Estimated by a model fitted to DFT

ML-predicted r2SCAN+rVV10 gives P42/mnm Ti2N(110) on P63mc CdSe(10-10) (remark: this method failed a lab check: work of separation) a work of separation of 2.47 J/m².

ML-predicted r2SCAN+rVV10 predicts that A15 Nb3Au(100) on cubic ScAs(100) has a work of separation of 2.2 J/m².

ML-predicted r2SCAN+rVV10 gives tetragonal CdGeAs2(101) on monoclinic Ga2O3(100) a work of separation of 0.35 J/m².

ML-predicted r2SCAN+rVV10 gives rhombohedral Ba3Nb2O8(01-12) on cubic LiBr(100) a work of separation of 0.59 J/m².

ML-predicted r2SCAN+rVV10 predicts that Cmmm Nb5B6(010) on Fm-3m PbTe(100) (remark: this method failed a lab check: work of separation) has a work of separation of 2.3 J/m².

ML-predicted r2SCAN+rVV10 predicts that cubic YZn(100) on cubic ZrO2(110) (remark: this method failed a lab check: work of separation) has a work of separation of 2.45 J/m².

ML-predicted r2SCAN+rVV10 gives tetragonal Pb2ZrTiO6(100) [perovskite (110)] on cubic NbRuSb(100) a work of separation of 1.86 J/m².

ML-predicted r2SCAN+rVV10 predicts that Fd-3m Bi2Ru2O7(110) on Pa-3 MgTe2(110) (remark: this method failed a lab check: work of separation) has a work of separation of 1.4 J/m².

ML-predicted r2SCAN+rVV10 gives fcc Co(110) on rhombohedral Bi(01-12) a work of separation of 2.49 J/m².

ML-predicted r2SCAN+rVV10 predicts that hexagonal BaAg5(0001) on hexagonal K3P(10-10) (remark: this method failed a lab check: work of separation) has a work of separation of 0.79 J/m².

ML-predicted r2SCAN+rVV10 gives cubic CoAl(110) on hexagonal BaAg5(0001) a work of separation of 2.38 J/m².

ML-predicted r2SCAN+rVV10 gives tetragonal Mo2B(211) on cubic SrTiO3(100) (remark: this method failed a lab check: work of separation) a work of separation of 2.17 J/m².

ML-predicted r2SCAN+rVV10 predicts that L12 VIr3(110) on tetragonal Pd4S(110) has a work of separation of 5.16 J/m².

ML-predicted r2SCAN+rVV10 gives tetragonal CrO2(110) on cubic YH2(111) a work of separation of 3.37 J/m².

ML-predicted r2SCAN+rVV10 gives I4/mcm Ba3SiO5(112) on R-3m RbNdO2(0001) a work of separation of 0.81 J/m².

ML-predicted r2SCAN+rVV10 gives cubic LaPb3(111) on rhombohedral RbYS2(0001) (remark: this method failed a lab check: work of separation) a work of separation of 0.24 J/m².

ML-predicted r2SCAN+rVV10 predicts that CaCu5-type ThIr5(11-21) on hexagonal Pt2B(0001) has a work of separation of 3.87 J/m².

ML-predicted r2SCAN+rVV10 gives hexagonal BN(0001) on hexagonal BaAgP(0001) a work of separation of 0.38 J/m².

ML-predicted r2SCAN+rVV10 predicts that tetragonal Nb5Si3(100) on C15 ScNi2(110) has a work of separation of 4.32 J/m².

ML-predicted r2SCAN+rVV10 predicts that rhombohedral RbErS2(10-14) on cubic NaBr(110) has a work of separation of 0.45 J/m².

ML-predicted r2SCAN+rVV10 predicts that Os(0001) on Ta-ended TaN(0001) (tungsten carbide structure) (remark: this method has passed no lab check, and failed one on pairs that react) has a work of separation of 6.7 J/m².

ML-predicted r2SCAN+rVV10 gives I41/amd Zr9S2(001) on I4/mcm V5Si3(100) a work of separation of 4.22 J/m².

ML-predicted r2SCAN+rVV10 predicts that scheelite-type CaZnF4(101) on fergusonite GdNbO4(110) has a work of separation of 1.91 J/m².

ML-predicted r2SCAN+rVV10 gives orthorhombic CaAg(001) on monoclinic TaTe2(20-1) a work of separation of 1.26 J/m².